Al (111)/SrF2 (111) interface / ML-r2SCAN+rVV10 (remark: this method failed a lab check) / work of separation 0.4 J/m²
Nb2Fe2C3 (No. 12) / ML-PBEsol / bulk modulus 262 GPa
Pb2CaCdTe2O12 (No. 147) / ML-HSE06 / estimated band gap 2.7 eV
LaYSiPt3 (No. 123) / ML-r2SCAN, quasi-harmonic to first order / mean linear thermal expansion at 300 K by r2SCAN 10 10⁻⁶/K
Ba9GeBi6O20 (Pnnm) / ML-r²SCAN / mean electron effective mass 0.8 m_e
Hf (hafnium) (No. 194), dilute S impurity / ML-r²SCAN / heat of solution from its element -0.5 eV
Be2ZrO4 (No. 67) / ML-r2SCANh (remark: without LO-TO splitting) / highest zone-center phonon frequency 929 cm-1
a-Si-Ca-O-N (cation ratio Si:Ca = 82:18, N/(N+O) = 0.39) / ML-r2SCAN with HSE06's shift (remark: a learned potential made the glass; this method failed a lab check) / estimated Tauc gap 5.3 eV